Machine-learning estimates, not calculations

## P63/mmc Hf(10-11) on Cmcm ZrSi2(021)
ML-predicted r²SCAN+rVV10 results
W_sep: 3.6 J m-2

## Ni₃C(101̄4) (R3̄c) on a CaCN₂(011̄2) (R3̄m) substrate
ML-predicted r²SCAN+rVV10 results
remark: this method failed a lab check: work of separation
W_sep: 1.3 J m-2

## I41/amd YPO4(100) on Pnma SnS(100)
ML-predicted r²SCAN+rVV10 results
W_sep: 0.4 J m-2

## FeNi(100) (P4/mmm) on a SnO(001) (P4/nmm) substrate
ML-predicted r²SCAN+rVV10 results
remark: this method failed a lab check: work of separation
W_sep: 1.5 J m-2